Machine-learning estimates, not calculations

[surrogate HSE06] 4H-SiC, Cl substituting for Si next to an interstitial N atom: equilibrium binding energy at mid-gap = 2.53 eV
[surrogate HSE06] Si-I, complex of Au in place of one Si atom and a Co atom at an interstitial site: association energy for Au_Si(0) + Co_i(+1) → Au_Si–Co_i(+1) = 0.65 eV
[surrogate HSE06] beta-Ga2O3 (C2/m), Lu on Ga's site next to interstitial Li: binding energy in the neutral charge state = 0.06 eV
[ML-estimated r2SCAN] polar orthorhombic HfO2, Br_O with a neighbouring V_O carrying total charge +3: migration energy = 1.81 eV